Q: What does ML-r²SCAN+rVV10 shifted to the HSE06 gap give for C27H41NO8S in P1?
A: The predicted onset–gap separation (E_onset − E_gap) is 0.05 eV.